Surrogate-model predictions

| crystal | theory | remark | work of separation [J/m²] |
|---|---|---|---|
| P63/mmc Tc(0001) deposited on P-6m2 WC(10-10) | surrogate r²SCAN+rVV10 | - | 5.55 |
| I41/amd Mo2N(100) on P-6m2 MoP(10-10) | surrogate r²SCAN+rVV10 | - | 3.15 |
| Pm-3m Fe4N(111) on P4/mmm MnIr(110) | surrogate r²SCAN+rVV10 | - | 4.56 |
| P63/mmc Sm(0001) deposited on R-3c Zr3O(0001) | surrogate r²SCAN+rVV10 | - | 2.91 |
| P-3m1 Zr5Te6(11-20) on Pm-3m TbZn(110) | surrogate r²SCAN+rVV10 | - | 1.84 |
| P-6m2 TaN(10-10) deposited on Fm-3m Co2MnGa(110) | surrogate r²SCAN+rVV10 | - | 2.64 |
| R-3 ZnPtF6(01-12) on Cmc21 Si2N2O(100) | surrogate r²SCAN+rVV10 | - | 2.54 |
| Pt(111) on MoSi2(110) (molybdenum disilicide structure) | surrogate r²SCAN+rVV10 | this method has passed no lab check, and failed one on pairs that react | 4.23 |
| R-3m Bi2Te3(0001) on P63mc BeO(10-10) | surrogate r²SCAN+rVV10 | - | 0.27 |
| Fm-3m Al(100) deposited on P63/mmc MnAs(10-11) | surrogate r²SCAN+rVV10 | - | 1.9 |
| Cmc21 Zn2PN3(100) deposited on P3121 GeO2(10-10) | surrogate r²SCAN+rVV10 | - | 2.35 |
| C2/m Ni3Sn4(100) deposited on P63/mcm Sc5Si3(0001) | surrogate r²SCAN+rVV10 | - | 3.45 |